Surrogate-model predictions

ML-HSE06 gives a complex of Li in place of one In atom and a V_In vacancy in cubic InP (space group F-43m) a pair binding energy (Li_In(0) + v_In(0) → Li_In–v_In(0)) of 1.28 eV.
ML-HSE06 gives bromine in place of one oxygen atom next to fluorine substituting for oxygen in HfZrO4 (space group Pc) (an ordered alloy) a binding energy (positive if they attract) (between neutral defects) of 0.78 eV.
ML-predicted HSE06 gives the Zn_Al-F_i complex in alpha-Al2O3 a complex binding energy, Zn_Al(0) + F_i(+1) → Zn_Al–F_i(+1) of 0.46 eV.
estimated HSE06 gives a complex of Se at a Si site and an extra, interstitial Cu atom in diamond cubic Si a reaction energy gain for Se_Si(+1) + Cu_i(+1) → Se_Si–Cu_i(+2) of -0.14 eV.
ML-predicted HSE06 gives substitutional hafnium on the indium sublattice next to a nickel interstitial in bixbyite In2O3 a binding energy of the neutral pair of 0.03 eV.
estimated HSE06 predicts that magnesium replacing a gallium atom next to a P_Ga substitution in wurtzite GaN (space group P63mc) has an energy lowering upon pairing, Mg_Ga(-1) + P_Ga(+2) → Mg_Ga–P_Ga(+1) of 1.06 eV.